crystal; space group; case; functional; remark; ionisation energy [eV]
BaLaAlTiO6; Pmmm; (122) surface, from the bulk band edges; ML-DFT (r2SCAN); -; 6.13
La1 S24 Sb4 Sm3 Ti4(100) surface; P213, cubic; from the bulk band edges; ML-hybrid DFT (HSE06); 4f levels left out; 6.47
F7 V1 Y1(111) surface; P21/c, monoclinic; from the bulk band edges; ML-hybrid DFT (HSE06); -; 9.12
ZnMnSe2; R3m; (11-20) surface, from the bulk band edges; ML-r²SCAN+rVV10; -; 5.88
C1 Mg1 O6 Te1(10-10) surface; P63/m, hexagonal; from the bulk band edges; ML-hybrid DFT (HSE06); -; 9.78
F15 Sr3 Tm2 V1(110) surface; P-42m, tetragonal; from the bulk band edges; ML-DFT (r2SCAN); 4f levels left out; 5.19
La2 O12 Ra2 W2 Zn1(01-12) surface; R-3, rhombohedral; from the bulk band edges; ML-hybrid DFT (HSE06); -; 6.03
F6 Np1 Sn1(311) surface; Fm-3m, cubic; from the bulk band edges; ML-DFT (r2SCAN); -; 6.54
Al2 Cr1 O6(001) surface; Pnnm, orthorhombic; from the bulk band edges; ML-DFT (r2SCAN); -; 8.05
Mg1 O4 Se2 Sr2 Te1(1-10) surface; P-1, triclinic; from the bulk band edges; ML-hybrid DFT (HSE06); -; 5.28
Na1 O6 Sb1 Sr3(10-14) surface; R-3c, rhombohedral; from the bulk band edges; ML-hybrid DFT (HSE06); -; 5.06
Mn4 N12 O1 P6(100) surface; I-43m, cubic; from the bulk band edges; ML-hybrid DFT (HSE06); -; 6.73
InGaCu4P16; Pna21; (001) surface, from the bulk band edges; ML-hybrid DFT (HSE06); -; 5.31
Ag3 Nb1 S2 Se2(010) surface; Cmm2, orthorhombic; from the bulk band edges; ML-DFT (r2SCAN); -; 5.02
Ba1 Ca1 Mo1 O6 Sr1(311) surface; F-43m, cubic; from the bulk band edges; ML-DFT (r2SCAN); -; 5.26
NiSO4 (nickel sulphate); Cmcm, orthorhombic; (111) face, from the bulk band edges; ML-r²SCAN+U; -; 8.42